| formula | symmetry | system | functional | remark | formation energy with Fermi level at valence band top (charge -1) [eV] |
|---|---|---|---|---|---|
| cubic MgZnC | F-43m | H_i, at the allowed chemical potentials that minimize its formation energy | ML-r²SCAN with HSE06 band edges | further charges may be stable | 2.76 |
| kesterite Ag2ZnSiSe4 | - | Li_Zn, at the allowed chemical potentials that minimize its formation energy | ML-r²SCAN with HSE06 band edges | further charges may be stable | 0.89 |
| orthorhombic Ga12HgAs11P3 | Pmm2 | V_As, at the allowed chemical potentials that minimize its formation energy | ML-r²SCAN+rVV10 with HSE06 band edges | further charges may be stable | 2.55 |
| monoclinic BaW2TeO9 | P2_1 | C_O, at the allowed chemical potentials that minimize its formation energy | ML-r²SCAN with HSE06 band edges | further charges may be stable | 9.32 |
| Ca2NCl | P213 | Ca vacancy, in the growth that favours it most | ML-r²SCAN with HSE06 band edges | further charges may be stable | 4.88 |
| hexagonal PbCO3 | P6_3mc | Pb_i, at the allowed chemical potentials that minimize its formation energy | ML-r²SCAN with HSE06 band edges | further charges may be stable | 7.65 |
| cubic Mg3BeTe4 | P-43m | V_Be, at the allowed chemical potentials that minimize its formation energy | ML-r²SCAN+rVV10 with HSE06 band edges | further charges may be stable | 2.51 |
| wurtzite-stannite Cu2MgSiSe4 | - | N_Si, at the allowed chemical potentials that minimize its formation energy | ML-r²SCAN with HSE06 band edges | further charges may be stable | 4.80 |
| rhombohedral NdAs5C12 | R-3m | In_C, at the allowed chemical potentials that minimize its formation energy | ML-r²SCAN with HSE06 band edges | further charges may be stable | 4.53 |
| orthorhombic Ag2ZnGeS4 | F222 | N_Ge, at the allowed chemical potentials that minimize its formation energy | ML-r²SCAN with HSE06 band edges | further charges may be stable | 4.71 |
| Rb4MoPb4Se9 | I213 | Rb on Se's site, in the growth that favours it most | ML-r²SCAN+rVV10 with HSE06 band edges | further charges may be stable | 3.37 |
| monoclinic Ag2MgSnSeS3 | Cm | Co_Sn, at the allowed chemical potentials that minimize its formation energy | ML-r²SCAN+rVV10 with HSE06 band edges | further charges may be stable | 2.32 |
| orthorhombic Cd4TeSe3 | Pmm2 | Li_Cd, at the allowed chemical potentials that minimize its formation energy | ML-r²SCAN+rVV10 with HSE06 band edges | further charges may be stable | 1.05 |
| rhombohedral ZnGa4As4S | R3m | Li_Zn, at the allowed chemical potentials that minimize its formation energy | ML-r²SCAN with HSE06 band edges | further charges may be stable | 0.52 |
| hexagonal GaP | P6_3mc | O_P, at the allowed chemical potentials that minimize its formation energy | ML-r²SCAN with HSE06 band edges | further charges may be stable | 3.58 |
| cubic Gd3GaO6 | Ia-3 | O_i, at the allowed chemical potentials that minimize its formation energy | ML-r²SCAN with HSE06 band edges | further charges may be stable | 3.71 |
| monoclinic LaScGaN3 | Cc | N_La, at the allowed chemical potentials that minimize its formation energy | ML-r²SCAN with HSE06 band edges | further charges may be stable | 7.89 |
| K5PaSe5 | C2/m | Se on K's site, in the growth that favours it most | ML-r²SCAN with HSE06 band edges | further charges may be stable | 2.46 |
| orthorhombic NaLaGa4S8 | Fddd | Tl_Ga, at the allowed chemical potentials that minimize its formation energy | ML-r²SCAN with HSE06 band edges | further charges may be stable | 3.33 |
| cubic LaSc3O6 | Ia-3 | La_i, at the allowed chemical potentials that minimize its formation energy | ML-r²SCAN with HSE06 band edges | further charges may be stable | 10.12 |
| trigonal SrTiTeO6 | P312 | Ir_O, at the allowed chemical potentials that minimize its formation energy | ML-r²SCAN with HSE06 band edges | further charges may be stable | 8.29 |
| monoclinic MnSO3H | P2_1 | H_O, at the allowed chemical potentials that minimize its formation energy | ML-r²SCAN with HSE06 band edges | further charges may be stable | 4.55 |
| hexagonal Al5C3N | P6_3/mmc | C_i, at the allowed chemical potentials that minimize its formation energy | ML-r²SCAN with HSE06 band edges | further charges may be stable | 5.23 |
| triclinic RuP4 | P-1 | O_P, at the allowed chemical potentials that minimize its formation energy | ML-r²SCAN with HSE06 band edges | further charges may be stable | 3.83 |